At the ML-r2SCAN+U level, Fe4PaBa4AsO15 (P-1) shows an effective hole mass of 4.1 mₑ.
According to ML-r²SCAN, the (001) facet of FeCoInO4 (Pmmn) has a surface energy per unit area of 0.98 J m-2.
According to ML-r2SCAN+rVV10, monolayer GaS on ZrSiTe has an unrelaxed W_sep of 0.24 J m-2.
According to ML-r2SCAN+rVV10, Ag2InBaCs2Br9 (I4mm) has an electron band mass of 0.33 mₑ.
At the ML-r2SCAN+rVV10 with HSE06 band edges level, the Ho(0001) [P63/mmc]/AlGa3N4(010) [Cm] [wurtzite (11-20)] interface (remark: this method failed a lab check; 4f levels left out) shows an n-type barrier height of 1.32 eV.
According to ML-r²SCAN, the (111) facet of Au4Pd5Ti (C2/m) has a WF of 4.71 eV.
At the ML-r²SCAN level, AlSb on a-SiO2 (remark: a learned potential made the glass) shows a rigid work of separation of 0.77 J m-2.
According to ML-r²SCAN, UCu2Na2S4 (C2/m) has a predicted bandgap of 0.47 eV.
According to ML-HSE06 with spin–orbit coupling, a GaAsSb (Sb fraction 0.5625)/CdMgSe (Cd fraction 0.4375) heterostructure on InP(001) (remark: this method failed a lab check) has a valence band lineup (first layer measured from the second layer) of 1.76 eV.
At the ML-r2SCAN with HSE06's shift level, amorphous Zn68Zr23Si9 oxide (remark: a learned potential made the glass; this method failed a lab check) shows a predicted E_Tauc of 3.69 eV.
At the ML-r²SCAN level, the Sc5Sn3/BeTe(001) interface shows an energy per unit interface area of -0.14 J m-2.
At the ML-r2SCAN+rVV10 with HSE06 band edges level, R-3m Bi2Se3(0001) on Fm-3m Mg2Ge(111) shows a valence band lineup (film measured from the substrate) of -1.16 eV.
At the ML-r²SCAN level, the (101) surface of CaCu4Ga2 (P42/mnm) shows a WF of 3.58 eV.
At the ML-r²SCAN level, Nb2O5-Al2O3-La2O3 glass (20 mol% Al2O3 and 12 mol% La2O3, balance Nb2O5) (remark: a learned potential made the glass) shows an ε_s of 19.6.
At the ML-r2SCAN+rVV10 with HSE06 band edges level, Ir(001) on KBr(110) (rock salt structure) shows an n-type barrier height of 2.47 eV.
According to ML-HSE06 with spin–orbit coupling, a ZnSTe (Te fraction 0.625)/InAsP (P fraction 0.75) heterostructure on InP(001) (remark: this method failed a lab check) has a valence band lineup (first layer measured from the second layer) of 0.03 eV.
At the ML-r2SCAN with HSE06 band edges level, the point defect N_S in Ge2CaSnS4 (I-4) (remark: further charges may be stable) shows a transition level ε(0/−) measured from the VBM of 0.06 eV.
At the ML-r2SCAN with HSE06 band edges level, HfPd3 on 3C-SiC(110) (remark: this method failed a lab check) shows an n-type barrier height of 0.65 eV.
According to ML-HSE06 with spin–orbit coupling, Zn0.5Cd0.5Se/In0.8125Ga0.1875As on GaSb(001) (remark: this method failed a lab check) has a conduction band lineup (second layer measured from the first layer) of -0.51 eV.
At the ML-r²SCAN level, Ag2Pd5Mo (I4/mmm) shows a bulk modulus K of 168 GPa.
According to an ML model of a dielectric-dependent hybrid with spin–orbit coupling, LaScO3/BaSnO3 on Ba0.5Sr0.5HfO3(001) (remark: this method failed a lab check) has a valence band lineup (first layer measured from the second layer) of 0.48 eV.
At the ML-r2SCAN+rVV10 on a learned potential's paths level, interstitial antimony (Sb_i) diffusion in PtCoSb6 (C2/m) (path: the easiest) shows an E_m of 0.84 eV.
At the ML-r2SCAN with HSE06 band edges level, the point defect Li_Mg in MgLiAsO4 (I-4) (remark: further charges may be stable) shows a transition level ε(0/−) measured from the VBM of 2.21 eV.
At the ML-r2SCAN+rVV10 with HSE06 band edges level, Ag(111)/BaF2(111) shows an n-type barrier height of 3.62 eV.